Neural-network predictions for materials that may not exist

compound	symmetry	functional	remark	result
AlGaSb2(001)/ReO3 interface	-	ML-r2SCAN with HSE06 band edges	this method failed a lab check	n-type Schottky barrier height 0.86 eV
V2Mo3S14	P3, No. 143	ML-r2SCAN+rVV10	-	formation enthalpy -0.74 eV atom⁻¹